Surrogate-model predictions

compound & symmetry & system & method & result \\
\hline
monoclinic HfO2 & - & substitutional Te on the O site with a single Al atom replacing Hf as its nearest neighbour & ML-estimated HSE06 & charge-conserving binding energy for Al_Hf(-1) + Te_O(+2) → Al_Hf–Te_O(+1) 2.56 eV \\
zinc-blende GaSb & - & scandium on the gallium site beside a Ga_Sb substitution & ML-predicted HSE06 & neutral complex dissociation energy 0.34 eV \\
cubic diamond (C) & - & nearest-neighbour configuration of an interstitial Li atom and As at a site normally held by C & ML-HSE06 & binding energy of the neutral pair 3.31 eV \\
zinc-blende SiGe & - & complex of sodium at a germanium site and antimony replacing a germanium atom, an ordered alloy & ML-estimated HSE06 & energy lowering upon pairing, Na_Ge(0) + Sb_Ge(+1) → Na_Ge–Sb_Ge(+1) 0.28 eV \\
Hf0.5Zr0.5O2 in hafnia's polar orthorhombic form, with Hf and Zr in alternate (001) planes & - & La_Hf-Na_i complex & surrogate HSE06 & binding energy for E_F pinned at the conduction band's bottom 0.34 eV \\
zinc-blende CdTe & - & W_Cd substitutional defect immediately neighbouring the Sc_Cd substitutional defect & surrogate HSE06 & binding energy in the neutral charge state 0.12 eV \\
4H-SiC & - & B on C's site next to Mg on Si's site & ML-predicted HSE06 & association energy for B_C(0) + Mg_Si(+1) → B_C–Mg_Si(+1) 1.51 eV \\
InGaZnO4 & P2/m & Si substituting for In next to Sr replacing an In atom, an ordered alloy & ML-predicted HSE06 & complex binding energy with E_F at mid-gap 0.66 eV \\
β-Ga2O3 & - & Li_i interstitial next to interstitial N & estimated HSE06 & binding energy at E_F = mid-gap 0 eV \\
wurtzite GaN & - & Li on Ga's site next to Sn on Ga's site & surrogate HSE06 & stabilization energy of the pair in Li_Ga(-2) + Sn_Ga(+1) → Li_Ga–Sn_Ga(-1) 1.01 eV \\
monoclinic ZrO2 & - & Mg on the Zr sublattice in the first coordination shell of W occupying one Zr site & ML-estimated HSE06 & fixed-charge binding energy for Mg_Zr(-2) + W_Zr(+2) → Mg_Zr–W_Zr(0) 1.09 eV \\
2H-MoS2 & P63/mmc & K at a Mo site paired with substitutional Ta on the Mo sublattice & ML-predicted HSE06 & association energy for K_Mo(+1) + Ta_Mo(-1) + h⁺ → K_Mo–Ta_Mo(+1) 0.75 eV \\